Estimates, from a fitted model

For each compound: ML-estimated highest optical mode frequency [meV]; ML-estimated Young's modulus E [GPa]
CsTaGe3O9 123 100
BiRhSeS6 52.6 54
KBa2ClO6 111 63
Ta2Eu3P10O34 158 90
Ir3O4 79.9 220
GaTmAs2O8 118 140
Ag2Zn3Sr2Sb4 21.7 58
Bi3Sr5S9Cl 35.6 63
AgCu2In5Ge2Se14 33.7 46
Na0.98Rb0.02F 32.9 70
Se2Te 26.2 37
CuHClO4 279 44
ordered Na0.5Li0.5Br 25.0 32
SrTm2NiO5 (Immm) 96.2 190
Cu4AlC3 116 130
Ba0.85Ca0.15ZrO3 88.6 230